These calculated values have been blurred a little, so none is exact

Calculations on the silicon–nitrogen complex (Si_Y–N_O) in bixbyite yttrium oxide with approximate HSE06 (remark: N_O–Si_Y(+5) has rearranged away from the named sites; N_O–Si_Y(+5) may not be converged) yield a transition level above valence band (+5/+4) of 0.49 eV.

With approximate HSE06, we obtain for the vacancy–carbon complex (V_N–C_Ga) in hexagonal gallium nitride (remark: C_Ga–v_N can rearrange into a lower defect) a transition level above valence band (+1/0) of 2.81 eV.